Machine-learning estimates for real and hypothetical materials (not simulated directly).

Task: estimate the ML-r²SCAN+rVV10, against HSE06's band edges result for Na on the Cd site (Na_Cd) in Al1 As1 Cd1 Te1 (space group R3m, no. 160).
Answer: depth of the defect's deepest level from the nearer band edge 0.31 eV

Task: estimate the ML-r²SCAN+rVV10, against HSE06's band edges result for Sb on the Se site (Sb_Se) in ordered Mg0.5Zn0.5Se (space group Pmn21, no. 31).
Answer: depth of the defect's deepest level from the nearer band edge 1.3 eV

Q: What does ML-r²SCAN, against HSE06's band edges give for interstitial Co (Co_i) in Ga1 Li1 O13 Sn2 Ta2 Zr1 (space group C2221, no. 20)?
A: The depth of the defect's deepest level from the nearer band edge is 2.1 eV.

Q: What does ML-r²SCAN, against HSE06's band edges give for P on the Mo site (P_Mo) in Gd2 Mo3 O12 (space group Pba2, no. 32)?
A: The depth of the defect's deepest level from the nearer band edge is 1.6 eV.

Task: estimate the ML-r²SCAN+rVV10, against HSE06's band edges result for interstitial Co (Co_i) in ordered Mg0.5Cd0.5GeAs2 (space group I-4, no. 82).
Answer: depth of the defect's deepest level from the nearer band edge 0.33 eV

Q: What does ML-r²SCAN, against HSE06's band edges give for Na on the Sr site (Na_Sr) in ordered SrZr0.25Ti0.75SiO5 (space group P-1, no. 2)?
A: The depth of the defect's deepest level from the nearer band edge is 1.3 eV.

Q: What does ML-r²SCAN, against HSE06's band edges give for interstitial Ni (Ni_i) in ordered HfGe0.4Si0.6O4 (space group I-4, no. 82)?
A: The depth of the defect's deepest level from the nearer band edge is 3.1 eV.

Task: estimate the ML-r²SCAN, against HSE06's band edges result for As on the Ge site (As_Ge) in chalcopyrite MgGeP2.
Answer: depth of the defect's deepest level from the nearer band edge 0.6 eV

Task: estimate the ML-r²SCAN, against HSE06's band edges result for interstitial Cu (Cu_i) in In6 O12 W1 (space group R-3, no. 148).
Answer: depth of the defect's deepest level from the nearer band edge 1.3 eV

Q: What does ML-r²SCAN, against HSE06's band edges give for W on Bi's site in Bi2O2(SO4) (space group C2/c)?
A: The depth of the defect's deepest level from the nearer band edge is 1.5 eV.

Task: estimate the ML-r²SCAN, against HSE06's band edges result for interstitial H in TiO2 (space group Pbca).
Answer: depth of the defect's deepest level from the nearer band edge 0.29 eV

Q: What does ML-r²SCAN+rVV10, against HSE06's band edges give for interstitial H (H_i) in Se2 Te1 (space group C2, no. 5)?
A: The depth of the defect's deepest level from the nearer band edge is 0.44 eV.

Q: What does ML-r²SCAN+rVV10, against HSE06's band edges give for K on the Ra site (K_Ra) in ordered Ra2Ge0.5Si0.5Se4 (space group Pmc21, no. 26)?
A: The depth of the defect's deepest level from the nearer band edge is 0.5 eV.

Task: estimate the ML-r²SCAN, against HSE06's band edges result for Ag on the Ge site (Ag_Ge) in C1 Ge1 (space group R3m, no. 160).
Answer: depth of the defect's deepest level from the nearer band edge 1.0 eV

Task: estimate the ML-r²SCAN, against HSE06's band edges result for interstitial Br (Br_i) in Ba1 O9 Ti4 (space group Pmmn, no. 59).
Answer: depth of the defect's deepest level from the nearer band edge 2.0 eV

Task: estimate the ML-r²SCAN, against HSE06's band edges result for interstitial H (H_i) in keutschite (AgCu2AsS4).
Answer: depth of the defect's deepest level from the nearer band edge 0.41 eV

Task: estimate the ML-r²SCAN, against HSE06's band edges result for Cr on the In site (Cr_In) in In2 S1 Si1 (space group I-42d, no. 122).
Answer: depth of the defect's deepest level from the nearer band edge 0.48 eV

Q: What does ML-r²SCAN, against HSE06's band edges give for Co on the Al site (Co_Al) in Al1 As1 (space group Fm-3m, no. 225)?
A: The depth of the defect's deepest level from the nearer band edge is 0.22 eV.

Q: What does ML-r²SCAN, against HSE06's band edges give for Fe on the Al site (Fe_Al) in dmitryivanovite (CaAl2O4)?
A: The depth of the defect's deepest level from the nearer band edge is 2.1 eV.

Q: What does ML-r²SCAN+rVV10, against HSE06's band edges give for C on the Se site (C_Se) in Mg1 Se1 (space group Cmc21, no. 36)?
A: The depth of the defect's deepest level from the nearer band edge is 1.5 eV.

Task: estimate the ML-r²SCAN, against HSE06's band edges result for interstitial H (H_i) in Ca12 N20 Ra8 Sn5 (space group C2/c, no. 15).
Answer: depth of the defect's deepest level from the nearer band edge 0.38 eV

Q: What does ML-r²SCAN+rVV10, against HSE06's band edges give for La on Cd's site in CdTe (space group P63mc)?
A: The depth of the defect's deepest level from the nearer band edge is 0.26 eV.

Task: estimate the ML-r²SCAN+rVV10, against HSE06's band edges result for Sb on the Te site (Sb_Te) in ordered MgTe0.5Se0.5 (space group R3m, no. 160).
Answer: depth of the defect's deepest level from the nearer band edge 1.2 eV

Task: estimate the ML-r²SCAN, against HSE06's band edges result for interstitial Cl (Cl_i) in ordered Ga1.75Al0.25O3 (space group P-1, no. 2).
Answer: depth of the defect's deepest level from the nearer band edge 1.8 eV